Neither calculated nor measured, every value below is a machine-learned model's estimate of what the named method would find. Some random noise has been added.

As for beryllium at a site normally held by Ge at an interface site in the La/Ge(100) stack (remark: an idealized interface), the best-site segregation energy with surrogate DFT (r2SCAN) comes out at about -1.41 eV.
Turning to substitutional gallium on the Ge site at the Ge(110) face beneath a layer of V3Pd (remark: an idealized interface), the surrogate DFT (r2SCAN) bulk-to-interface segregation energy amounts to -0.5 eV.
Turning to the Sb(0001)/S-terminated Ti2SC(0001) interface with 3.8 chlorine atoms per square nanometre (remark: this method has passed no lab check, and failed one on pairs that react), the surrogate r2SCAN+rVV10 relaxed separation work (lower of the values for leaving the impurity on the film or on the substrate) amounts to 0.4 J/m².
The predicted binding energy (positive if they attract) (between neutral defects) for substitutional Sn neighboring the Zr interstitial in Si, using surrogate hybrid DFT (HSE06), is 0.49 eV.
The short answer is that the surrogate r2SCAN+rVV10 work of separation for an overlayer of Pd(111) on rutile-structured TiO2(101) with 6.0 sulfur atoms per square nanometre at the buried interface (remark: this method failed a lab check: a work of adhesion's change between two substrates) is 0.39 J/m².
With exchange and correlation described by surrogate DFT (r2SCAN), the relaxed work of separation (cost per unit area of detaching the film, with the impurity on the more favourable face) for In(101) in contact with La-terminated La2SiO5(010) across an interface containing hydrogen at a dose of 2.4e14 cm^-2 (remark: not checked against measurements) is about 0.5 J/m².
The surrogate hybrid DFT (HSE06) Eb (positive means attraction) for neutral pair from neutral constituents for the chromium–antimony complex (CrGe–SbGe) in zincblende Si0.5Ge0.5 (F-43m, atomically ordered alloy) is 1.43 eV.
For WO3(001) covered first with an amount of manganese equivalent to 1/4 ML and then with Au(111) (remark: this method failed a lab check: a work of adhesion's change between two substrates), the relaxed separation energy per unit area at the surrogate r2SCAN+rVV10 level of theory is 1.02 J/m².
Next is C on O's site next to Mo on Hf's site in monoclinic HfO2 (P21/c), where surrogate hybrid DFT (HSE06) puts the binding energy (positive if they attract) (between neutral defects) at 3.10 eV.
The surrogate r2SCAN+rVV10 impurity-modified work of separation for an interface holding an amount of fluorine equivalent to 0.42 ML between Ir(111) and PtCoO2(01-12) (remark: this method has passed no lab check, and failed one on pairs that react) is about 0.3 J/m².
Density functional theory with surrogate hybrid DFT (HSE06) puts the binding energy Eb for neutral pair from neutral constituents (energy released on pairing) for the Sn-H pair (Sn_Al–H_i) in 2H-AlN at 1.2 eV.
